At the ML-r2SCAN+rVV10 level, non-crystalline Si16C52H32 (at.%, ρ = 2.401 g/cm³) (remark: a learned potential made the glass) shows a formation energy of 0.26 eV/atom.
At the ML-r2SCAN+rVV10 level, amorphous Al71Sb19Mg10 oxide (remark: a learned potential made the glass) shows a formation energy of -2.80 eV/atom.
At the ML-r2SCAN+rVV10 level, non-crystalline 46MgO·44ZrO2·10GeO2 (remark: a learned potential made the glass) shows a formation energy of -3.18 eV/atom.
At the ML-r2SCAN+rVV10 level, non-crystalline 70.9Ta2O5·29.1TiO2 (remark: a learned potential made the glass) shows a formation energy of -3.07 eV/atom.
At the ML-r2SCAN+rVV10 level, amorphous As10Ge18Ga13Se59 (remark: a learned potential made the glass) shows a formation energy of -0.28 eV/atom.
At the ML-r2SCAN+rVV10 level, non-crystalline Ni74N26 (ρ = 2.911 g/cm³) (remark: a learned potential made the glass) shows a formation energy of 0.31 eV/atom.
At the ML-DFT (r2SCAN) level, a-Co84Y10Fe6 (remark: a learned potential made the glass) shows a formation energy of 0.04 eV/atom.
At the ML-DFT (r2SCAN) level, a-Co58Ta21Zr7B14 (remark: a learned potential made the glass) shows a formation energy of -0.07 eV/atom.
According to ML-DFT (r2SCAN), amorphous W72Si28 (remark: a learned potential made the glass) has a formation energy of 0.18 eV/atom.
According to ML-r2SCAN+rVV10, non-crystalline Hf0.6Y0.22Al0.18O1.243N0.371 (remark: a learned potential made the glass) has a formation energy of -3.18 eV/atom.
At the ML-DFT (r2SCAN) level, amorphous Zr35Co37Cu16Ni12 (remark: a learned potential made the glass) shows a formation energy of -0.10 eV/atom.
At the ML-DFT (r2SCAN) level, non-crystalline Zr40Si60 (remark: a learned potential made the glass) shows a formation energy of -0.47 eV/atom.
According to ML-r2SCAN+rVV10, non-crystalline 31.9Ta2O5·61.1TiO2·6.9Nb2O5 (remark: a learned potential made the glass) has a formation energy of -3.11 eV/atom.
According to ML-r2SCAN+rVV10, amorphous Si65Sr35 oxynitride with 15% N (remark: a learned potential made the glass) has a formation energy of -2.83 eV/atom.
According to ML-r2SCAN+rVV10, non-crystalline Nb49B11N40 (ρ = 2.763 g/cm³) (remark: a learned potential made the glass) has a formation energy of -0.76 eV/atom.
According to ML-r2SCAN+rVV10, amorphous Si40Pb28Ba20Te12 oxide (remark: a learned potential made the glass) has a formation energy of -2.43 eV/atom.
According to ML-r2SCAN+rVV10, non-crystalline Ga34Ge7Se59 (remark: a learned potential made the glass) has a formation energy of -0.52 eV/atom.
At the ML-r2SCAN+rVV10 level, amorphous La58Ti42 oxide (remark: a learned potential made the glass) shows a formation energy of -3.64 eV/atom.
At the ML-r2SCAN+rVV10 level, non-crystalline Ge26As36Te38 (remark: a learned potential made the glass) shows a formation energy of 0.08 eV/atom.
According to ML-r2SCAN+rVV10, amorphous Ta39La38Hf12Ge11 oxide (remark: a learned potential made the glass) has a formation energy of -3.30 eV/atom.
According to ML-DFT (r2SCAN), a-Fe39Co38B23 (remark: a learned potential made the glass) has a formation energy of 0.00 eV/atom.
At the ML-r2SCAN+rVV10 level, amorphous N54B29Zr9Al8 oxide (remark: a learned potential made the glass) shows a formation energy of -1.92 eV/atom.
According to ML-r2SCAN+rVV10, non-crystalline La0.44Si0.42Mg0.14O0.854N0.524 (remark: a learned potential made the glass) has a formation energy of -2.61 eV/atom.
According to ML-r2SCAN+rVV10, non-crystalline Sn13Ge9Se78 (remark: a learned potential made the glass) has a formation energy of -0.13 eV/atom.